Machine-learning estimates for materials that may not exist (not calculations)

Ba3 Ga3 Nb1 O14 Si2 (P321) was studied in ML-DFT-r2SCAN, where its static dielectric constant ε0 equals 12.5.

Within ML-DFT-r2SCAN, Mo1 O5 Zn2 (Pna2_1) is found to have a static dielectric constant ε0 of 13.1.